Estimated by a model fitted to DFT

When a Sc–Cl defect pair (ScGa–ClN) in wurtzite gallium nitride is calculated with ML-HSE06, the binding energy (positive if they attract) (Cl_N(+2) + Sc_Ga(0) → Cl_N–Sc_Ga(+2)) is 0.18 eV. We ran ML-estimated HSE06 on Zn on Si's site next to interstitial vanadium (V, which isn't a vacancy) in diamond cubic Si (space group Fd-3m) and found that its binding energy (positive if they attract) (Zn_Si(-1) + vanadium_i(+1) → Zn_Si–vanadium_i(0)) is 1.96 eV. When a N–vacancy defect pair (N$_{\mathrm{i}}$–Va$_{\mathrm{O}}$) in monoclinic hafnium oxide (space group P2$_{1}$/c) is calculated with ML-predicted HSE06, the binding energy (positive if they attract) (v_O(+2) + N_i(-1) → v_O–N_i(+1)) is 2.39 eV. We ran ML-estimated HSE06 on Ca on Mo's site next to Cl on S's site in 2H-MoS2 (space group P63/mmc) and found that its binding energy (positive if they attract) (Ca_Mo(-1) + Cl_S(+1) → Ca_Mo–Cl_S(0)) is 1.29 eV. When an O–Na defect pair (O$_{\mathrm{i}}$–Na$_{\mathrm{i}}$) in cubic diamond (carbon) is calculated with surrogate HSE06, the binding energy (positive if they attract) (Fermi level at the valence band's top) is 0.97 eV. We ran ML-estimated HSE06 on Au on Ge's site next to interstitial O in diamond-cubic Ge (space group Fd-3m) and found that its binding energy (positive if they attract) (Fermi level at mid-gap) is 0.44 eV. We ran estimated HSE06 on a Hf–B defect pair (HfMg–BMg) in B1 magnesium oxide and found that its binding energy (positive if they attract) (Fermi level at the conduction band's bottom) is 2.2 eV. We ran ML-HSE06 on a vacancy–Mo defect pair (VN–MoB) in hexagonal boron nitride and found that its binding energy (positive if they attract) (Fermi level at mid-gap) is 3.73 eV. We ran ML-predicted HSE06 on a Sn–Fe defect pair (SnSi–FeSi) in α-quartz silica and found that its binding energy (positive if they attract) (Fe_Si(0) + Sn_Si(0) → Fe_Si–Sn_Si(0)) is 0.18 eV. We ran ML-estimated HSE06 on P on Si's site next to a vacancy of C in 4H-SiC (space group P63mc) and found that its binding energy (positive if they attract) (P_Si(+1) + v_C(-2) → P_Si–v_C(-1)) is 2.44 eV. When a Si–O defect pair (SiIn–OAs) in CuAu-I ordered In$_{0.5}$Ga$_{0.5}$As (space group P$\bar{4}$m2) (long-range-ordered alloy) is calculated with ML-estimated HSE06, the binding energy (positive if they attract) (O_As(+1) + Si_In(+1) + 2 e⁻ → O_As–Si_In(0)) is 0.33 eV. When a Pd–Al defect pair (PdGe–AlSi) in zinc blende Si$_{0.5}$Ge$_{0.5}$ (long-range-ordered alloy) is calculated with ML-HSE06, the binding energy (positive if they attract) (between neutral defects) is 0.8 eV. When Nb on Zr's site next to interstitial Mn in monoclinic ZrO2 (space group P21/c) is calculated with ML-HSE06, the binding energy (positive if they attract) (Nb_Zr(+1) + Mn_i(+3) → Nb_Zr–Mn_i(+4)) is -0.26 eV. When F on O's site next to Te on O's site in bixbyite In2O3 (space group Ia-3) is calculated with ML-estimated HSE06, the binding energy (positive if they attract) (between neutral defects) is 0.31 eV. We ran ML-HSE06 on a Zr–Se defect pair (ZrTi–SeO) in rutile titanium dioxide (space group P4$_{2}$/mnm) and found that its binding energy (positive if they attract) (Fermi level at the host's own trapped hole's level) is 0.11 eV. We ran ML-predicted HSE06 on a Cl–Na defect pair (Cl$_{\mathrm{i}}$–Na$_{\mathrm{Zn}}$) in wurtzite zinc oxide and found that its binding energy (positive if they attract) (between neutral defects) is 3.45 eV. We ran estimated HSE06 on a S–N defect pair (SO–NO) in C-type yttrium oxide and found that its binding energy (positive if they attract) (N_O(+4) + S_O(+2) → N_O–S_O(+6)) is -0.55 eV. When P on Ga's site next to Ta on Ga's site in β-Ga2O3 (space group C2/m) is calculated with surrogate HSE06, the binding energy (positive if they attract) (P_Ga(+1) + Ta_Ga(+1) → P_Ga–Ta_Ga(+2)) is 0.43 eV. When a vacancy–Li defect pair (VO–LiAl) in sapphire (alumina) is calculated with ML-predicted HSE06, the binding energy (positive if they attract) (Li_Al(-1) + v_O(+2) → Li_Al–v_O(+1)) is 1.91 eV. We ran ML-HSE06 on an O–Nb defect pair (OGa–NbZn) in IGZO (space group P2/m) (long-range-ordered alloy) and found that its binding energy (positive if they attract) (between neutral defects) is 1.98 eV. When Al on Si's site next to Y on Si's site in Si2N2O (space group Cmc21) is calculated with estimated HSE06, the binding energy (positive if they attract) (Al_Si(-1) + Y_Si(0) → Al_Si–Y_Si(-1)) is 0.33 eV. We ran estimated HSE06 on a Be–As defect pair (BeAl–AsN) in w-aluminum nitride and found that its binding energy (positive if they attract) (Fermi level at the conduction band's bottom) is 0.61 eV. We ran surrogate HSE06 on a S–F defect pair (SO–FO) in A-type lanthanum oxide and found that its binding energy (positive if they attract) (Fermi level at the conduction band's bottom) is 0.37 eV. We ran ML-estimated HSE06 on Ag on Sn's site next to Cl on O's site in rutile SnO2 (space group P42/mnm) and found that its binding energy (positive if they attract) (Ag_Sn(-3) + Cl_O(+1) → Ag_Sn–Cl_O(-2)) is 2.1 eV.